At the ML-r2SCAN level, tetragonal Cu4 Mo1 O5 [#129] shows a formation energy from the elements of -1.0 eV/atom.
According to ML-r2SCAN on a learned potential's paths, Sr migration by the vacancy mechanism in Sr2CaCu2O4Cl2 [I4/mmm] (charge: 2, path: the easiest) has an E_mig of 1.7 eV.